| Formula | Functional | Remark | Refractive index at 633 nm |
|---|---|---|---|
| amorphous In43Sn38Ga10Y9 oxide | ML-r2SCAN with HSE06's shift | a learned potential made the glass; this method failed a lab check | 2.067 |
| melt-quenched amorphous zinc gallium tellurium oxide (Zn0.64Ga0.21Te0.15O1.255) | ML-r2SCAN with HSE06's shift | a learned potential made the glass; this method failed a lab check | 2.007 |